ML-r²SCAN with HSE06 band edges gives a ZrAl3/4H-SiC(0001) Schottky junction (remark: this method failed a lab check) a barrier height ΦBn of 1.2 eV.
ML-r²SCAN with HSE06 band edges predicts that a ZrFe2/Si(110) Schottky junction (remark: this method failed a lab check) has a barrier height ΦBn of 0.3 eV.
ML-r²SCAN with HSE06 band edges predicts that a CaSi/4H-SiC(000-1) Schottky junction (remark: this method failed a lab check) has a barrier height ΦBn of 2.4 eV.
ML-r²SCAN with HSE06 band edges predicts that a Zr2Ga/BeTe(001) Schottky junction (remark: this method failed a lab check) has a barrier height ΦBn of 1.7 eV.
ML-r²SCAN with HSE06 band edges gives an α-FeSi2/3C-SiC(100) Schottky junction (remark: this method failed a lab check) a barrier height ΦBn of 0.4 eV.
ML-r²SCAN with HSE06 band edges gives a TiPt8/SiGe(110) Schottky junction (remark: this method failed a lab check) a barrier height ΦBn of 0.8 eV.
ML-r²SCAN with HSE06 band edges gives ZrIr2 on AlP(001) (remark: this method failed a lab check) a barrier height ΦBn of 0.5 eV.
ML-r²SCAN with HSE06 band edges gives an IrSi/Ge(100) Schottky junction (remark: this method failed a lab check) a barrier height ΦBn of 0.6 eV.
ML-r²SCAN with HSE06 band edges gives RuO2 on AlGaN2(0001) (remark: this method failed a lab check) a barrier height ΦBn of 1.9 eV.
ML-r²SCAN with HSE06 band edges gives TiIr on GaSb(110) (remark: this method failed a lab check) a barrier height ΦBn of 0.3 eV.
ML-r²SCAN with HSE06 band edges predicts that ScNi2Ga on AlN(10-10) (remark: this method failed a lab check) has a barrier height ΦBn of 2.5 eV.
ML-r²SCAN with HSE06 band edges gives a Zr3Ir/Si(111) Schottky junction (remark: this method failed a lab check) a barrier height ΦBn of 0.3 eV.
ML-r²SCAN with HSE06 band edges predicts that Ni3Sn4 on β-Ga2O3(001) (remark: this method failed a lab check) has a barrier height ΦBn of 1.0 eV.
ML-r²SCAN with HSE06 band edges predicts that Fe3Si on Si(110), with segregated W (remark: this method failed a lab check) has a barrier height ΦBn of 0.4 eV.
ML-r²SCAN with HSE06 band edges gives a LaC2/AlSb(001) Schottky junction (remark: this method failed a lab check) a barrier height ΦBn of 0.6 eV.
ML-r²SCAN with HSE06 band edges gives a NbRh3/Ge(110) Schottky junction (remark: this method failed a lab check) a barrier height ΦBn of 0.6 eV.
ML-r²SCAN with HSE06 band edges predicts that Lu5Si3 on GaP(110) (remark: this method failed a lab check) has a barrier height ΦBn of 1.0 eV.
ML-r²SCAN with HSE06 band edges predicts that a WGe2/4H-SiC(000-1) Schottky junction (remark: this method failed a lab check) has a barrier height ΦBn of 1.7 eV.
ML-r²SCAN with HSE06 band edges predicts that a ScCo/c-BN(110) Schottky junction (remark: this method failed a lab check) has a barrier height ΦBn of 3.0 eV.
ML-r²SCAN with HSE06 band edges predicts that a Nb5Si3/AlGaAs2(001) Schottky junction (remark: this method failed a lab check) has a barrier height ΦBn of 0.9 eV.
ML-r²SCAN with HSE06 band edges gives a PdGa/InAs(110) Schottky junction (remark: this method failed a lab check) a barrier height ΦBn of -0.3 eV.
ML-r²SCAN with HSE06 band edges gives CoAl on diamond(001) (remark: this method failed a lab check) a barrier height ΦBn of 4.3 eV.
ML-r²SCAN with HSE06 band edges gives a MgRh/Si(100) Schottky junction (remark: this method failed a lab check) a barrier height ΦBn of 0.5 eV.
ML-r²SCAN with HSE06 band edges gives an YH2/diamond(100) Schottky junction (remark: this method failed a lab check) a barrier height ΦBn of 4.3 eV.